Estimated by a model fitted to DFT

estimated HSE06 run on cubic AlAs, single Be atom replacing Al adjacent to a single Nb atom replacing Al finished: energy lowering upon pairing, Be_Al(-1) + Nb_Al(+2) → Be_Al–Nb_Al(+1) = 0.66 eV